| crystal | space group | system | functional | remark | result |
|---|---|---|---|---|---|
| CaBiO$_{3}$ | R-3 | - | ML-DFT-HSE06 | - | predicted band gap 1.52 eV |
| AgGaP2Se6 | P-31c | I on Se's site | ML-r2SCAN+rVV10 with HSE06 band edges | further charges may be stable | transition level above valence band (+1/0) 0.96 eV |
| Ti$_{3}$C$_{2}$Cl$_{2}$/WSe$_{2}$ monolayer contact | - | - | ML-r2SCAN+rVV10 | - | unrelaxed work of separation 0.28 J/m² |
| AlP/Al0.1875Ga0.8125As on AlP(001) | - | - | ML-HSE06 + spin-orbit coupling | this method failed a lab check | electron barrier from the first layer into the second 0.56 eV |
| Sr$_{3}$PtSn$_{3}$ | P6/mmm | - | ML-DFT-r2SCAN | - | plasma frequency 2.62 eV |
| Cu$_{2}$InTe$_{2}$S | Cc | neutral sulfur vacancy (V$_\text{S}$), S-rich chemical potentials | ML-r2SCAN+rVV10 | - | defect formation energy 2.11 eV |
| Ru | P6$_{3}$/mmc | dilute Sn dopant | ML-DFT-r2SCAN | - | heat of solution from its element 0.83 eV |
| Li$_{6}$O(SO$_{4}$)$_{2}$ | Fm-3m | - | ML-DFT-r2SCAN | without LO-TO splitting | top optical phonon 1184 cm-1 |